# Surrogate-model predictions for real and hypothetical materials (not simulated directly)

orthorhombic Tl6Ti2O6S in Pmmn, no. 59 | ML-HSE06 | ion-clamped dielectric constant 5.82
monoclinic Sr2Sn2AsP3 in C2, no. 5 | ML-r2SCAN and r2SCAN+rVV10 | ion-clamped dielectric constant 9.1
cubic lanthana in Ia-3, no. 206 | ML-HSE06 | ion-clamped dielectric constant 3.74
monoclinic potassium tetrafluoroaluminate in P2_1/m, no. 11 | ML-r2SCAN | ion-clamped dielectric constant 1.90